crystal & theory & remark & barrier height Φ$_{Bn}$ [eV] \\
\hline
trigonal Ta$_2$C(0001)/tetragonal AgInS$_2$(110) interface, fit 2 & ML-r²SCAN+rVV10 with HSE06 band edges & this method failed a lab check & -0.2 \\
Cu2ZnGeS4(001) (I-42m) covered by TiSi2(010) (Cmcm) & ML-r²SCAN+rVV10 with HSE06 band edges & this method failed a lab check & 0.5 \\
P6/mmm SrPd5(10-10) on R-3c ScBO3(10-14) & ML-r²SCAN+rVV10 with HSE06 band edges & this method failed a lab check & 2.1 \\
face-centered cubic Al(110)/K2NiF4-type Ba$_2$ZrS$_4$(001) interface & ML-r²SCAN+rVV10 with HSE06 band edges & this method failed a lab check & -0.7 \\
P-6m2 MoC(11-20) on F-43m ZnTe(100) & ML-r²SCAN+rVV10 with HSE06 band edges & this method failed a lab check & 1.4 \\
cubic SrHg(110)/cubic MgS(100) interface & ML-r²SCAN+rVV10 with HSE06 band edges & this method failed a lab check & 0.9 \\
tetragonal Ti$_5$Se$_4$(100)/cubic Ge(100) interface & ML-r²SCAN+rVV10 with HSE06 band edges & this method failed a lab check & 0.8 \\
pyrite CoS$_2$(100)/cubic CaS(100) interface & ML-r²SCAN+rVV10 with HSE06 band edges & this method failed a lab check & 2.2 \\